an ML model of the study of a defect (r²SCAN+rVV10, against HSE06's band edges) gives a H interstitial (Hᵢ) in Cl20 Fr4 Ge2 In6 Pb3 in Pbam, #55 (remark: further charges may be stable) a ΔE_f of the defect at midgap under optimal growth conditions for its formation of 1.3 eV.

ML-r²SCAN predicts that the (202̄1) Al1 N1 Pa2 surface in P6₃/mmc, #194 has a specific surface energy of 1.4 J m⁻².

ML-r²SCAN predicts that MnNb on amorphous ZrO2 (remark: a learned potential made the glass) has a work of separation W_sep without relaxation of 3.2 J m⁻².

ML-r²SCAN+rVV10 gives the NaCl(110)/InGaP₂(001) [zincblende (100)] interface (remark: this method failed a lab check) a work of separation (WoS) of 0.5 J m⁻².

ML-r²SCAN+rVV10 with HSE06 band edges gives YPO₄(100)/Bi₂Se₃(0001) a VBO (YPO₄ − Bi₂Se₃) of -2.9 eV.

ML-r²SCAN+U+rVV10 gives SiMoF8 in P-3 a modulus of rigidity of 19 GPa.

ML-PBEsol gives the (022̄1) ordered ZnZr₀.₇₅Ti₀.₂₅N₂ surface in P3m1, #156 a specific surface energy of 1.5 J m⁻².

an ML model of the study of a defect (r²SCAN, against HSE06's band edges) predicts that S-site N (N_{S}) in Cu1 Ga1 S1 Se1 in I2₁2₁2₁, #24 (remark: further charges may be stable) has a ΔE_f of the defect at midgap under optimal growth conditions for its formation of 1.7 eV.

ML-r²SCAN+rVV10 gives CuPd(110) on top of IrSi(011) (MnP structure) (remark: this method failed a lab check) an interfacial cleavage energy of 3.4 J m⁻².

an ML model of the study of a defect (r²SCAN, against HSE06's band edges) predicts that Al-site Si (Si_{Al}) in Al2 Cu1 O4 in P2₁/c, #14 (remark: further charges may be stable) has a ΔE_f of the defect at midgap under optimal growth conditions for its formation of 0.5 eV.

ML-r²SCAN gives LaRuS3 in P2/c an estimated E_gap of 0.1 eV.

ML-r²SCAN gives the (101̄3) Ag1 Cl6 Cs1 Tc1 surface in P3̄1c, #163 a specific surface energy of 0.1 J m⁻².

ML-r²SCAN+rVV10 predicts that a neutral vacant Se site (Va_{Se}) in Au1 Ba4 Bi3 Se3 Sr3 in P2₁/m, #11 (in the selenium-rich limit) has a ΔE_f of 5.1 eV.

ML-HSE06 + SOC predicts that the interface of InGaN (In fraction 0.1875) with Mg₀.₁₂₅Cd₀.₁₂₅Zn₀.₇₅O, strained to GaN (101̄0) (remark: this method failed a lab check) has a VBO (In₀.₁₈₇₅Ga₀.₈₁₂₅N − Mg₀.₁₂₅Cd₀.₁₂₅Zn₀.₇₅O) of 0.2 eV.

ML-TASK gives Ca1 Ga2 Ge1 S4 Sc1 Se1 in P1̄, #2 an estimated E_gap of 1.7 eV.

ML-r²SCAN+rVV10 gives a neutral vacant Se site (Va_{Se}) in Ba1 Rb1 Se3 Y1 in Cmcm, #63 (in the selenium-rich limit) a ΔE_f of 4.8 eV.

ML-r²SCAN gives Al6 Au2 Pd1 in Immm, #71 an intraband plasma frequency of 7.5 eV.

ML-HSE06 gives Be1 Ca2 Te3 in Cc, #9 an estimated E_gap of 2.7 eV.

ML-r²SCAN+rVV10 predicts that Pt(001) on TaC(001) (rock salt structure) (remark: this method failed a lab check) has an interfacial cleavage energy of 3.7 J m⁻².

ML-B3LYP predicts that Mg6 Pt2 S20 Sn3 Zn4 in P1̄, #2 has an estimated E_gap of 2.3 eV.

ML-r²SCAN gives a Sn/AlGaN₂(101̄0) stack an interfacial energy per unit area (γ_int) of 1.5 J m⁻².

ML-r²SCAN, from the Fermi surface gives Ir1 O1 in Pm3̄m, #221 a mean plasma frequency of 6.5 eV.

ML-r²SCAN gives Ni3Sn4 on AlSb(001) an interfacial energy per unit area (γ_int) of 0.7 J m⁻².

ML-r²SCAN+rVV10 gives Be1 Mn1 S6 Sb2 Zn1 in C2/m, #12 a CBM effective mass of 0.6 m₀.

ML-r²SCAN+rVV10 gives the Sr(101̄1)/AlGaN₂(110) [wurtzite (10-10)] interface (remark: this method failed a lab check) a work of separation (WoS) of 1.9 J m⁻².

ML-r²SCAN+rVV10 predicts that the Si(100)/RbTmO₂(0001) interface (remark: this method failed a lab check) has a work of separation (WoS) of 0.4 J m⁻².

ML-r²SCAN gives amorphous Ge68Nb32 oxide (remark: a learned potential made the glass) an ε(0) of 9.

ML-r²SCAN gives BaZnCr2O8 in R-3 (remark: without LO-TO splitting) a highest optical phonon frequency at Γ of 973 1/cm.

ML-r²SCAN+rVV10 predicts that the CoF₂(100)/ZnAs(010) interface (remark: this method failed a lab check) has a work of separation (WoS) of 0.8 J m⁻².

ML-r²SCAN gives amorphous Sb52S34Se14 (remark: a learned potential made the glass) an ε(0) of 27.

ML-r²SCAN+rVV10 gives P6/mmm SrPd5(0001) on Fm-3m MgO(100) (remark: this method failed a lab check) a work of separation (WoS) of 1.0 J m⁻².

ML-r²SCAN gives C2 O1 S3 Y6 in C2/m, #12 an estimated E_gap of 0.0 eV.